Crystal	Functional	Remark	Effective work function [eV]
interface between CoTa and a-ZrO2	ML-DFT-r2SCAN	a learned potential made the glass; this method failed a lab check	4.00
Pt3Bi on amorphous ZrO2	ML-DFT-r2SCAN	a learned potential made the glass; this method failed a lab check	4.58
IrOs on amorphous Al2O3	ML-DFT-r2SCAN	a learned potential made the glass; this method failed a lab check	4.76
interface between crystalline HfVN2 and a-Al2O3, with 7 interfacial O atoms per nm²	ML-DFT-r2SCAN	a learned potential made the glass; this method failed a lab check	5.14